Predictions of a model fitted to DFT for materials that may not exist (not first-principles results)

We ran ML-r2SCAN shifted to the HSE06 gap on EuPuSi₂O₇ [C2] and found that its refractive index at long wavelengths is 1.85.

We ran ML-r2SCAN on VRh3Ge2 [P63/mmc] and found that its Young's modulus is 199 GPa.